Output of a DFT surrogate for materials that may not exist (not calculations).

Q: What does ML-r2SCAN+rVV10 give for amorphous Nb64Zr14Se22 (at.%) (remark: a learned potential made the glass)?
A: The elastic modulus (E) is 108 GPa.